{"formula": "orthorhombic Bi2TeS2(1 0 0) slab", "sg": "Pnma, #62", "xc": "ML-r²SCAN+D4", "ionization potential [eV]": 5.5}
{"formula": "hexagonal MgGe2Ga", "sg": "P63/mmc, #194", "xc": "ML-r2SCAN", "formation energy [eV per atom]": 0.0}